According to ML-r2SCAN+rVV10, rhombohedral Cl16 Na3 Pb1 Sn1 Tl5 [R-3m] has a hole mass of 2.51 m_e.